Machine-learning estimates for known or invented materials

With ML-HSE, we obtain for CoAuS2 [P2/c] an estimated electronic band gap of 0.57 eV.

With ML-HSE, we obtain for MgCdS2 [P-3m1] an estimated electronic band gap of 2.60 eV.

Calculations on Mg8Cd16Be7MnTe32 [I-4] with ML-HSE yield an estimated electronic band gap of 2.40 eV.

Calculations on MnSe$_{4}$Zr$_{2}$ [C2/m, No. 12] with ML-HSE yield an estimated electronic band gap of 0.00 eV.

Calculations on Mg$_{6}$O$_{24}$P$_{7}$ [P2$_{1}$/m, No. 11] with ML-HSE yield an estimated electronic band gap of 0.07 eV.

Calculations on Br$_{2}$Sr [Fm$\bar{3}$m, No. 225] with ML-HSE yield an estimated electronic band gap of 5.42 eV.

With ML-HSE, we obtain for CaO$_{3}$Ti [Imma, No. 74] an estimated electronic band gap of 3.77 eV.

With ML-HSE, we obtain for Gd$_{2}$Ge$_{3}$O$_{12}$Sm$_{2}$ [C2/m, No. 12] (remark: 4f levels left out) an estimated electronic band gap of 5.42 eV.

With ML-HSE, we obtain for IrSSb [Pca2$_{1}$, No. 29] an estimated electronic band gap of 1.99 eV.

With ML-HSE, we obtain for Cl$_{2}$Cs$_{2}$F$_{4}$RbSc [P4/mnc, No. 128] an estimated electronic band gap of 7.03 eV.

Calculations on H$_{11}$Hg$_{11}$NO$_{4}$Se [P2$_{1}$, No. 4] with ML-HSE yield an estimated electronic band gap of 1.55 eV.

Calculations on GaSb$_{2}$ [C2/c, No. 15] with ML-HSE yield an estimated electronic band gap of 0.35 eV.

With ML-HSE, we obtain for O$_{16}$Sc$_{3}$Te$_{2}$V$_{3}$Y$_{4}$ [P2, No. 3] an estimated electronic band gap of 1.40 eV.

With ML-HSE, we obtain for CdCuF$_{8}$LiSc [I$\bar{4}$, No. 82] an estimated electronic band gap of 5.07 eV.

Calculations on Sr4AgBiTeSe5 [P-1] with ML-HSE yield an estimated electronic band gap of 1.88 eV.

With ML-HSE, we obtain for BaBiRb [P$\bar{6}$2m, No. 189] an estimated electronic band gap of 0.69 eV.

Calculations on Cl$_{8}$Cu$_{3}$Th [R$\bar{3}$m, No. 166] with ML-HSE yield an estimated electronic band gap of 0.34 eV.

Calculations on Ge$_{15}$Hf$_{8}$O$_{48}$Os [P1, No. 1] with ML-HSE yield an estimated electronic band gap of 2.63 eV.

With ML-HSEsol, we obtain for AsNZn [I2$_{1}$2$_{1}$2$_{1}$, No. 24] an estimated electronic band gap of 1.09 eV.

With ML-HSE, we obtain for Tl2HgBr4 [C2/m] an estimated electronic band gap of 2.79 eV.

Calculations on Li2LaAlTe2S2 [C2] with an ML model of an optimally tuned hybrid with spin-orbit coupling yield an estimated electronic band gap of 2.78 eV.

Calculations on Er6Cu2Bi2Sb2S17 [Cc] with ML-HSE (remark: 4f levels left out) yield an estimated electronic band gap of 2.12 eV.

Calculations on BaLiSb [I4$_{1}$22, No. 98] with ML-HSE yield an estimated electronic band gap of 1.24 eV.

Calculations on Zr9Zn3Pd4S19 [R-3] with ML-HSE yield an estimated electronic band gap of 0.09 eV.

Calculations on CaCrCu$_{3}$O$_{6}$Sn [C2, No. 5] with ML-HSEsol yield an estimated electronic band gap of 2.82 eV.

Calculations on MoNbS$_{5}$Zr [Cmcm, No. 63] with ML-HSE yield an estimated electronic band gap of 0.06 eV.

With ML-HSE, we obtain for CoO$_{4}$Pa [P4$_{2}$/mmc, No. 131] an estimated electronic band gap of 2.67 eV.

With ML-HSE, we obtain for Cs$_{3}$O$_{4}$RbSn [I4$_{1}$/a, No. 88] an estimated electronic band gap of 3.96 eV.

Calculations on Mg8Er16OTe15Se16 [P1] with ML-HSEsol (remark: 4f levels left out) yield an estimated electronic band gap of 1.91 eV.

Calculations on B$_{2}$HfO$_{6}$Sr [R$\bar{3}$, No. 148] with ML-PBE0 yield an estimated electronic band gap of 7.73 eV.

With ML-HSE, we obtain for AuBa$_{6}$Cu [R$\bar{3}$, No. 148] an estimated electronic band gap of 0.00 eV.

With ML-HSE, we obtain for GaO$_{6}$Pt$_{2}$ [P$\bar{1}$, No. 2] an estimated electronic band gap of 0.67 eV.